These calculated values have been blurred a little, so none is exact

## Si-I, nearest-neighbor pair of interstitial Ni and substitutional Se on the Si sublattice
approximate HSE06 results
energy gain upon Se_Si(0) + Ni_i(0) → Se_Si–Ni_i(0): 0.48 eV

## 4H-SiC, complex formed by Si on the C site and a vanadium atom occupying a Si lattice site
approximate HSE06 results
E_b for Si_C⁰ + vanadium_Si⁻ → (Si_C-vanadium_Si)⁻ (positive = bound): 0.53 eV

## α-quartz SiO2, nitrogen replacing an oxygen atom beside magnesium in place of one silicon atom
approximate HSE06 results
remark: Mg_Si–N_O can rearrange into a lower defect; the host may rearrange around Mg_Si(0)
stabilization energy of the pair in Mg_Si(0) + N_O(+1) → Mg_Si–N_O(+1): 3.73 eV

## zinc-blende GaAs, Ga vacancy and substitutional Te on the As site on neighbouring sites
approximate HSE06 results
remark: v_Ga can rearrange into a lower defect
binding energy (Fermi level at the conduction band's bottom): 1.62 eV

## W (Im-3m), Mn_W + V_W complex, bcc
approximate r2SCAN results
diffusion barrier (in all three dimensions): 1.72 eV

## zinc-blende GaP, complex of Cd on the Ga site and a Ga vacancy
approximate HSE06 results
remark: Cd_Ga–v_Ga can rearrange into a lower defect
depth of the -3/-4 level below the CBM: 0.51 eV

## β-Ga2O3, Si on the Ga sublattice paired with a single Ga vacancy at nearest-neighbour distance
approximate HSE06 results
remark: the host may rearrange around Si_Ga–v_Ga(+1); Si_Ga–v_Ga can rearrange into a lower defect
energy of the +1/-2 transition above the valence band top: 2.36 eV

## zinc-blende InP (F-43m), nearest-neighbor pair of a vacant In site and Mg at an In site
approximate HSE06 results
remark: Mg_In–v_In can rearrange into a lower defect; v_In can rearrange into a lower defect
binding energy (positive if they attract) (Mg_In(-1) + v_In(-2) → Mg_In–v_In(-3)): -0.57 eV

## fluorite CaF2, substitutional Na on the Ca site next to the V_Ca defect
approximate HSE06 results
remark: Na_Ca–v_Ca(-3) may not be converged
binding energy with the Fermi level at the conduction band's bottom: -1.24 eV

## Hf0.5Zr0.5O2 in hafnia's polar orthorhombic form, with Hf and Zr in alternate (001) planes, nearest-neighbor pair of F on the O site and C replacing an O atom
approximate HSE06 results
remark: the host may rearrange around C_O–F_O(+7); C_O–F_O(+7) may not be converged; the host may rearrange around C_O–F_O(+5)
thermodynamic charge transition level (+7/+5) from the valence band: 1.59 eV

## bixbyite In2O3, Ga on In's site next to interstitial F
approximate HSE06 results
remark: Ga_In–F_i can rearrange into a lower defect; F_i can rearrange into a lower defect
binding energy (positive if they attract) (Ga_In(0) + F_i(-1) → Ga_In–F_i(-1)): 0.2 eV

## wurtzite GaN (P63mc), interstitial N next to interstitial N
approximate HSE06 results
remark: at or just beyond a band edge in HSE06
0/-1 thermodynamic level (from VBM): 2.94 eV

## rutile GeO2, As-on-Ge substitution and a vacancy on the O sublattice on neighbouring sites
approximate HSE06 results
pair binding energy at total charge +1: 1.53 eV

## cuprite Cu2O, Mg on the Cu sublattice next to Mg occupying one Cu site
approximate HSE06 results
remark: the host may rearrange around Mg_Cu–Mg_Cu(0); the host may rearrange around Mg_Cu(-1)
equilibrium binding energy at the conduction band's bottom: 1.53 eV

## crystalline InGaZnO4, with Ga and Zn ordered in rows, F substituting for O beside an Al atom occupying a Zn site
approximate HSE06 results
binding energy (positive if they attract) (Fermi level at mid-gap): -0.51 eV

## wurtzite ZnO, Br atom at an interstitial site, q = -1
approximate r2SCAN results
energy barrier for diffusion (excluding formation) (in all three dimensions): 0.95 eV

## β-Si3N4, H_i defect in the first coordination shell of the H interstitial
approximate HSE06 results
+2/0 level, VBM-referenced: 1.28 eV

## rutile TiO2 (P42/mnm), nearest-neighbor pair of the O vacancy and a Ga_Ti substitution
approximate HSE06 results
remark: sensitive to the host's soft mode
neutral complex dissociation energy: 3.1 eV

## B1 MgO, Li-on-Mg substitution and substitutional Li on the Mg site side by side
approximate HSE06 results
binding energy (positive if they attract) (Li_Mg(0) + Li_Mg(0) → Li_Mg–Li_Mg(0)): 0.55 eV

## C (Fd-3m), Mg_C-V_C complex
approximate HSE06 results
binding energy for Mg_C(0) + v_C(0) → Mg_C–v_C(0): 8.97 eV

## rhombohedral LaAlO3 (R-3c), nearest-neighbour pair of Hf at a site normally held by Al and the Sr_La substitutional defect
approximate HSE06 results
binding energy (positive if they attract) (Hf_Al(+1) + Sr_La(0) → Hf_Al–Sr_La(+1)): -0.04 eV

## monoclinic ZrO2 (P21/c), complex of one Al atom in place of a host Zr atom and interstitial F at nearest-neighbour separation
approximate HSE06 results
remark: Al_Zr–F_i(0) can rearrange into a lower defect; Al_Zr–F_i can rearrange into a lower defect; the host may rearrange around F_i(0); F_i can rearrange into a lower defect
E_B (neutral): 2.46 eV

## α-Al2O3, complex of a C_O substitution and Mg on the Al site
approximate HSE06 results
remark: C_O–Mg_Al(-3) has rearranged away from the named sites
binding energy (positive if they attract) (C_O(-2) + Mg_Al(-1) → C_O–Mg_Al(-3)): -0.53 eV

## monoclinic HfO2 (P21/c), Sn_Hf-V_Hf complex
approximate HSE06 results
remark: the host may rearrange around Sn_Hf–v_Hf(-2); Sn_Hf–v_Hf can rearrange into a lower defect; the host may rearrange around v_Hf(-2)
binding energy for Sn_Hf(0) + v_Hf(-2) → Sn_Hf–v_Hf(-2): 0.17 eV